Estimated by a model fitted to DFT

Al2O3 (space group R-3c), Fe migration by the vacancy mechanism, corundum, on Al's site, paired with a vacancy of Al, charge +2; ML-predicted r2SCAN; hopping barrier for long-range diffusion 2.88 eV
Y2O3 (space group Ia-3), Hf migration by the interstitial mechanism, bixbyite, charge +2; estimated HSE06; migration barrier 2.16 eV
Y3Al5O12 (space group Ia-3d), Fe migration by the interstitial mechanism, garnet, charge 0; ML-r2SCAN; migration barrier 0.43 eV
GaAs (space group F-43m), I_i [+1], zinc-blende; ML-estimated r2SCAN; migration barrier 1.18 eV
zinc-blende ZnTe, La on interstitial sites, q = +3; surrogate HSE06; migration barrier 1.29 eV
bulk 2H-MoS2 (space group #194), interstitial vanadium diffusion, singly positive; ML-r2SCAN; migration barrier 1.14 eV
GeO2, interstitial H carrying total charge -1, α-quartz; surrogate r2SCAN; hopping barrier for long-range diffusion 0.7 eV
AlAs (space group F-43m), Ru interstitial in the +1 charge state, zinc-blende; estimated HSE06; kinetic barrier to long-range diffusion 0.89 eV
bixbyite Sc2O3, +6 state of interstitial Te; ML-HSE06; rate-limiting migration barrier 2.92 eV
GaSb (space group F-43m), -1 state of interstitial Br atoms, zinc-blende; ML-predicted r2SCAN; migration energy 0.91 eV
HfO2, 0 state of the Re interstitial, monoclinic; ML-predicted r2SCAN; migration energy 2.71 eV
InP (space group F-43m), Hf in interstitial configuration, q = 0, zinc-blende; ML-estimated r2SCAN; long-range migration barrier 1.35 eV
Si (space group Fd-3m), +2 state of Cr_int, diamond-cubic; surrogate HSE06; rate-limiting migration barrier 0.88 eV
AlN, As interstitial [+1], wurtzite; ML-r2SCAN; energy barrier for diffusion (excluding formation) 1.17 eV
MgO (space group Fm-3m), Sn_Mg–V_Mg complex in the -2 charge state, rock-salt; surrogate r2SCAN; migration energy 2.38 eV
bixbyite In2O3, mobile interstitial Cl [+3]; ML-HSE06; migration energy 1.79 eV